Machine-learning estimates, not calculations

- β-silicon carbide, nearest-neighbor Mo_Si–Be_Si pair: estimated HSE06 hybrid DFT (remark: shallow levels aren't counted) transition level above valence band (+1/0) 0.37 eV
- alpha-quartz silica, nearest-neighbor O_i–As_O pair: estimated HSE06 hybrid DFT (remark: shallow levels aren't counted) transition level above valence band (+1/0) 3.32 eV
- hexagonal gallium nitride, nearest-neighbor O_i–O_N pair: surrogate HSE06 hybrid DFT binding energy (positive if they attract) (O_N(+1) + O_i(0) → O_N–O_i(+1)) 0.4 eV
- Si (Fd-3m), Re migration by the interstitial mechanism, diamond-cubic, charge -1: estimated HSE06 hybrid DFT migration barrier 1.29 eV
- tungstenite (tungsten disulfide) (P6_3/mmc), nearest-neighbor Nb_W–F_S pair: estimated HSE06 hybrid DFT binding energy (positive if they attract) (F_S(+1) + Nb_W(-1) → F_S–Nb_W(0)) 0.92 eV
- β-gallium oxide (C2/m), nearest-neighbor Ca_Ga–B_Ga pair: estimated HSE06 hybrid DFT binding energy (positive if they attract) (Fermi level at the conduction band's bottom) 0.42 eV
- monoclinic zirconia (P2_1/c), nearest-neighbor Ta_Zr–S_O pair: ML-HSE06 hybrid DFT binding energy (positive if they attract) (between neutral defects) 0.28 eV
- alpha-alumina, nearest-neighbor Li_i–C_O pair: surrogate HSE06 hybrid DFT (remark: shallow levels aren't counted) transition level above valence band (0/-1) 4.58 eV
- polar orthorhombic hafnium oxide, Ag hopping between interstitial positions, +2 charge state: ML-estimated HSE06 hybrid DFT migration barrier 1.74 eV
- zinc-blende cadmium telluride, C hopping between interstitial positions, +2 charge state: ML-predicted HSE06 hybrid DFT migration barrier 0.95 eV
- IGZO (InGaZnO4) (P2/m), nearest-neighbor V_In–Si_Zn pair, an ordered alloy: surrogate HSE06 hybrid DFT binding energy (positive if they attract) (Si_Zn(+2) + v_In(-2) → Si_Zn–v_In(0)) 1.68 eV
- C (Fd-3m), Sr on C's site next to interstitial C: ML-HSE06 hybrid DFT binding energy (positive if they attract) (between neutral defects) 4.56 eV
- wurtzite ZnO (P63mc), C on O's site next to interstitial O: ML-estimated HSE06 hybrid DFT binding energy (positive if they attract) (C_O(+4) + O_i(0) → C_O–O_i(+4)) 2.72 eV
- magnesium oxide (MgO) (Fm-3m), nearest-neighbor K_i–Li_Mg pair: ML-predicted HSE06 hybrid DFT binding energy (positive if they attract) (between neutral defects) 6.96 eV
- beta-silicon nitride, nearest-neighbor V_N–Re_Si pair: surrogate HSE06 hybrid DFT binding energy (positive if they attract) (between neutral defects) 3.09 eV
- AsGa, substitutional bromine impurity at the arsenic site complexed with a substitutional tungsten impurity at the gallium site: ML-HSE06 hybrid DFT (remark: shallow levels aren't counted) transition level above valence band (+2/+1) 0.61 eV
- wurtzite aluminum nitride (P6_3mc), nearest-neighbor Si_Al–Fe_Al pair: ML-predicted HSE06 hybrid DFT binding energy (positive if they attract) (Fe_Al(0) + Si_Al(+1) → Fe_Al–Si_Al(+1)) 0.04 eV
- rutile titanium dioxide (P4_2/mnm), nearest-neighbor Re_Ti–Be_Ti pair: surrogate HSE06 hybrid DFT (remark: shallow levels aren't counted) transition level above valence band (0/-1) 2.64 eV
- ordered zinc-blende GeSi, Nb hopping between interstitial positions, +3 charge state: surrogate r2SCAN meta-GGA migration barrier 1.72 eV
- zinc-blende GaSb (F-43m), F on Sb's site next to interstitial Li: ML-estimated HSE06 hybrid DFT (remark: shallow levels aren't counted) transition level below conduction band (+1/-1) 0.39 eV
- sinoite (disilicon dinitride oxide), nearest-neighbor Hf_Si–Cl_N pair: estimated HSE06 hybrid DFT binding energy (positive if they attract) (Cl_N(0) + Hf_Si(0) → Cl_N–Hf_Si(0)) 0.92 eV
- zinc-blende indium phosphide (F-43m), nearest-neighbor W_In–Ta_In pair: ML-HSE06 hybrid DFT (remark: shallow levels aren't counted) transition level above valence band (+1/0) 1.26 eV
- argutite (germanium dioxide), nearest-neighbor P_Ge–Cd_Ge pair: estimated HSE06 hybrid DFT (remark: shallow levels aren't counted) transition level above valence band (+1/0) 0.51 eV
- ordered ferroelectric HZO, Al hopping between interstitial positions, +1 charge state: ML-estimated r2SCAN meta-GGA migration barrier 1.87 eV
- cuprous oxide (Cu2O) (Pn-3m), nearest-neighbor O_i–Ca_Cu pair: ML-predicted HSE06 hybrid DFT binding energy (positive if they attract) (Fermi level at the valence band's top) 0.65 eV
- zinc-blende ZnTe, Al hopping between interstitial positions, +1 charge state: ML-predicted r2SCAN meta-GGA migration barrier 0.97 eV
- HfSiO4 (I41/amd), Al on Hf's site next to F on O's site: estimated HSE06 hybrid DFT binding energy (positive if they attract) (between neutral defects) 6.43 eV
- cubic boron arsenide, nearest-neighbor Si_B–F_As pair: ML-HSE06 hybrid DFT binding energy (positive if they attract) (F_As(+1) + Si_B(+1) → F_As–Si_B(+2)) 0.38 eV
- bixbyite yttrium oxide, interstitial vanadium next to P at the O position: estimated HSE06 hybrid DFT (remark: shallow levels aren't counted) transition level below conduction band (+1/0) 1.92 eV
- CaF2 (Fm-3m), interstitial Cu next to interstitial N: ML-estimated HSE06 hybrid DFT binding energy (positive if they attract) (Cu_i(-1) + N_i(-1) → Cu_i–N_i(-2)) -0.04 eV
- rutile tin dioxide, Pd hopping between interstitial positions, +3 charge state: estimated r2SCAN meta-GGA migration barrier 0.98 eV
- bixbyite indium oxide, nearest-neighbor Co_i–Zr_In pair: surrogate HSE06 hybrid DFT binding energy (positive if they attract) (Zr_In(+1) + Co_i(+2) → Zr_In–Co_i(+3)) -0.81 eV